ScZn$_4$GaSeO$_{10}$ [P6$_3$/mmc, #194]
functional: ML-r2SCAN meta-GGA
Tr(κ$_L$)/3 of the isotopically pure material at 300 K (BTE, r2SCAN functional): 8.4 W/m-K

Si$_2$WS$_4$O$_2$ [C2/c, #15], interstitial oxygen diffusion, path: the easiest
functional: ML-HSE06 on a learned potential's paths
E$_{mig}$: 0.90 eV

Ba$_2$Zr$_2$Ta$_2$Mo$_4$O$_{23}$ [P2$_1$/c, #14]
functional: ML-r2SCAN meta-GGA
modulus of rigidity: 31.1 GPa

LuAg$_6$P$_7$O$_{22}$ [P$\bar{1}$, #2]
functional: ML-r²SCAN+U
bulk modulus B$_0$: 61 GPa

Cs$_2$PdC$_2$ [P$\bar{3}$m1, #164]
functional: ML-r2SCAN meta-GGA
formation energy from the elements: -0.10 eV atom⁻¹

germanium tungsten indium oxide glass (Ge$_{0.81}$W$_{0.11}$In$_{0.08}$O$_{2.07}$)
functional: ML-r²SCAN with HSE06's shift
remark: a learned potential made the glass; this method failed a lab check
estimated Tauc bandgap E$_g$: 4.57 eV

Ca$_3$Zn$_8$Al [R3m, #160]
functional: ML-r2SCAN meta-GGA
plasma energy: 4.69 eV

Mg2Cd2TeSe3 [C2], Li on Cd's site
functional: ML-HSE06 hybrid DFT
remark: further charges may be stable
(1+/0) level relative to the valence band maximum: 0.15 eV

Ca$_5$Sn$_2$As$_6$ [Pbam, #55], tin-site cobalt
functional: ML-HSE06 hybrid DFT
remark: further charges may be stable
(0/1-) level relative to the valence band maximum: 0.03 eV

S$_3$H$_{10}$Br$_3$NSn [P2$_1$, #4]
functional: ML-r²SCAN+rVV10
conduction-band effective mass: 0.61 m₀

GaN/InAlN (In content 31.25%) heterojunction on a (0001) AlN substrate
functional: ML-HSE06 + SOC
remark: this method failed a lab check
valence band lineup (GaN measured from In$_{0.3125}$Al$_{0.6875}$N): -0.04 eV

copper, single selenium impurity atom
functional: ML-r2SCAN meta-GGA
enthalpy of solution from the pure element: 0.71 eV

ordered Hg$_{0.5}$Zn$_{0.5}$I$_2$ [I$\bar{4}$, #82]
functional: ML-r²SCAN+rVV10
valence-band hole effective mass: 1.20 m₀

Al$_{12}$ZrO$_{20}$ [I23, #197]
functional: ML-r2SCAN meta-GGA
bulk modulus B$_0$: 207 GPa

a-B$_{0.5}$Sr$_{0.5}$O$_{1.07}$N$_{0.12}$/GaN interface
functional: ML-r²SCAN with hybrid band edges
remark: a learned potential made the glass; this method failed a lab check
conduction band offset (barrier for electrons): 2.20 eV

As-Ge-Te glass (33 at.% Ge and 29 at.% Te, balance As)
functional: ML-r²SCAN+rVV10
remark: a learned potential made the glass
ρ: 5.22 g/cm^3

MgGa$_2$S$_2$Se$_2$ [C2, #5]
functional: ML-r²SCAN+rVV10
bulk modulus B$_0$: 43.5 GPa

bilayer CaI$_2$
functional: ML-r²SCAN+rVV10
remark: this method failed a lab check
separation work: 0.163 J/m²

LiZrMnAgSe$_4$ [C2, #5]
functional: ML-HSE06 hybrid DFT
estimated energy band gap: 1.51 eV

Ga$_2$Al$_3$C$_8$ [C2/m, #12], neutral carbon vacancy defect, μ_C at the C-rich limit
functional: ML-GGA-PBEsol
defect formation energy: 0.59 eV

Cu2HgSnTe2Se2 [Fmm2]
functional: ML-r²SCAN+rVV10
formation energy from the elements: -0.21 eV atom⁻¹

amorphous Sb16As4Se38Te42
functional: ML-HSE06 hybrid DFT
remark: a learned potential made the glass
estimated bandgap energy with band tails omitted: 1.31 eV

largely disordered LuTi on amorphous HfSiO4
functional: ML-r2SCAN meta-GGA
remark: a learned potential made the glass; this method failed a lab check
metal gate effective work function: 3.65 eV

potassium tetrafluoroiodate(III) [I4/mcm, #140]
functional: ML-r2SCAN meta-GGA
estimated energy band gap: 3.52 eV